Estimated by a model fitted to DFT

surrogate HSE06 predicts that a Ga interstitial paired with F on the N site in wurtzite gallium nitride (P6₃mc) has a binding energy of the complex (positive = bound) for (F_N–Gaᵢ)⁻ formed from F_N⁰ + Gaᵢ⁺ + 2 e⁻ of 2.03 eV. surrogate HSE06 predicts that an interstitial O atom paired with Be on the C site in 4H-silicon carbide has a binding energy of the complex (positive = bound) for n-type limit, E_F = E_c of -0.55 eV. ML-predicted r²SCAN gives vacancy-assisted diffusion of substitutional Be on Ti sites in tetragonal titanium dioxide (TiO₂) (I4₁/amd) (anatase, 6- charge state) a migration barrier of 1.89 eV. surrogate HSE06 predicts that a Zn interstitial paired with Re on the Zn site in wurtzite zinc oxide (P6₃mc) (remark: shallow levels aren't counted) has a (+/2+) defect level above the top of the valence band of 2.17 eV. ML-HSE06 gives Be on the Ca site paired with Be on the Ca site in fluorite calcium fluoride a binding energy of the complex (positive = bound) for (Be_Ca–Be_Ca)²⁺ formed from Be_Ca⁺ + Be_Ca⁺ of 0.65 eV. ML-HSE06 predicts that an interstitial Na atom paired with an interstitial H atom in cubic diamond (carbon) has a binding energy of the complex (positive = bound) for neutral pair from neutral constituents of 3.52 eV. ML-predicted HSE06 gives Zn on the Sn site paired with Be on the Sn site in alpha-tin monoxide (P4/nmm) a binding energy of the complex (positive = bound) for (Be_Sn–Zn_Sn)²⁻ formed from Be_Sn⁰ + Zn_Sn²⁻ of 0.26 eV. ML-predicted HSE06 gives Zn on the Mo site paired with F on the S site in 2H-molybdenum disulphide a binding energy of the complex (positive = bound) for n-type limit, E_F = E_c of 1.18 eV. surrogate HSE06 gives Y on the Ga site paired with Cu on the Ga site in zinc-blende gallium arsenide (remark: shallow levels aren't counted) a (-/0) defect level below the bottom of the conduction band of 1.13 eV. ML-HSE06 predicts that a missing Al atom paired with As on the N site in wurtzite aluminum nitride has a binding energy of the complex (positive = bound) for (As_N–v_Al)³⁻ formed from As_N⁰ + v_Al³⁻ of 1.55 eV. ML-HSE06 predicts that an Al interstitial paired with W on the Al site in theta-aluminum oxide has a binding energy of the complex (positive = bound) for (W_Al–Alᵢ)²⁻ formed from W_Al⁻ + Alᵢ⁻ of 3.38 eV. ML-HSE06 predicts that Ta on Zr's site next to interstitial N in monoclinic ZrO2 (P21/c) has a binding energy of the complex (positive = bound) for (Ta_Zr–Nᵢ)²⁻ formed from Ta_Zr⁰ + Nᵢ²⁻ of 0.35 eV. ML-predicted HSE06 gives interstitial Ga diffusion in cubic zinc sulphide (ZnS) (F-43m) (zinc-blende, 1- charge state) a migration barrier of 0.9 eV. ML-predicted HSE06 gives an interstitial H atom paired with a missing Si atom in quartz (silica) (P3₂21) a binding energy of the complex (positive = bound) for neutral pair from neutral constituents of 4.84 eV. ML-HSE06 predicts that an interstitial Ni atom paired with an interstitial N atom in zinc-blende Si₀.₅Ge₀.₅ (F-43m) (ordered mixed crystal) (remark: shallow levels aren't counted) has a (0/+) defect level above the top of the valence band of 0.14 eV. surrogate r²SCAN predicts that interstitial As diffusion in cubic gallium phosphide (GaP) (F-43m) (zinc-blende, 1+ charge state) has a migration barrier of 0.72 eV.